Neural-network predictions for materials that may not exist:

ML-r2SCAN meta-GGA run on Ir2 Li1 Si2 (No. 139) finished: R(550 nm) = 45.6 %
ML-r2SCAN meta-GGA run on Au1 Ge4 Pt3 (No. 6) finished: R(550 nm) = 54.0 %